Estimates, from a fitted model

# ML-estimated formation enthalpy [eV/atom]; ML-estimated incompressibility [GPa]; ML-estimated Debye temperature Θ_D [K]
Ca0.405Cd0.1344Sr0.2016Ba0.259F2: -3.94 66 348
CaAlTiO4F: -3.49 119 601
O2PRb: -2.19 23.8 242
K6MgSb2Se9: -1.01 17.3 162
EuSn4: -0.45 47.8 181
Nd2Ti2S7: -1.89 80 327
Na2CdO2: -1.45 66 381
Ce0.75La1.25Br5: -2.28 28.5 167